formula, theory, γ_int [J/m^2]
ReO₃/Ge (110) stack, ML-DFT (r2SCAN), -0.82
ZrSi₂/BAs (110) stack, ML-DFT (r2SCAN), 0.78
LuSi/CdTe (110) stack, ML-DFT (r2SCAN), 0.09
NbPtSi/GaSb (001) stack, ML-DFT (r2SCAN), 1.10
Mo₈P₅/Ga₂AsP (001) stack, ML-DFT (r2SCAN), 1.23
MoAl5 on AlN(0001), ML-DFT (r2SCAN), 1.86
In/α-Ga₂O₃ (112̄0) stack, ML-DFT (r2SCAN), 0.61
TaSi₂/3C-SiC (110) stack, ML-DFT (r2SCAN), 2.87
Y/InGaP₂ (110) stack, ML-DFT (r2SCAN), -3.69
RhGa on InGaP2(110), ML-DFT (r2SCAN), 0.83
Mo3Ga on GaN(000-1), ML-DFT (r2SCAN), 1.91
HfGa3 on InAlAs2(110), ML-DFT (r2SCAN), 0.94
Ta₂B/4H-SiC (0001) stack, ML-DFT (r2SCAN), 2.51
ZrNi₂Ga/H-terminated diamond (001) stack, ML-DFT (r2SCAN), 1.60
Pd₃B/ZnTe (110) stack, ML-DFT (r2SCAN), 0.60
Ta2Co on O-terminated diamond(111), ML-DFT (r2SCAN), -4.77
Zr₂Ni/CdTe (110) stack, ML-DFT (r2SCAN), 0.17
Be₅Au/InP (110) stack, ML-DFT (r2SCAN), 0.84
NiSi/Ge (001) stack, ML-DFT (r2SCAN), 1.28
Er₃Si₅/GaN (101̄0) stack, ML-DFT (r2SCAN), 0.12
Be₅Au/AlN (101̄0) stack, ML-DFT (r2SCAN), 1.53
Cd on AlGaAs2(110), ML-DFT (r2SCAN), 0.63
ErPt₃/AlN (101̄0) stack, ML-DFT (r2SCAN), 1.79
PdTe₂/Ga₂AsSb (110) stack, ML-DFT (r2SCAN), 0.45
Ti₂Pd₃/SiGe (001) stack, ML-DFT (r2SCAN), 0.12
YIn/AlGaSb₂ (001) stack, ML-DFT (r2SCAN), -0.50
Ti₃Ga/Cd₂SeTe (110) stack, ML-DFT (r2SCAN), 0.29
"CuSe₂/Si (001) stack, with segregated P", ML-DFT (r2SCAN), 0.02
ZrRh₃/GaSb (110) stack, ML-DFT (r2SCAN), 0.21
"Sc₅Si₃/Si (111) stack, with segregated Pt", ML-DFT (r2SCAN), -0.07
BaGe/GaN (0001) stack, ML-DFT (r2SCAN), 1.36
ZrGe₂/F-terminated diamond (001) stack, ML-DFT (r2SCAN), -2.80